Within ML-r²SCAN, BiV2BeHf4B6 (P1) is found to have an estimated band gap of 0.00 eV.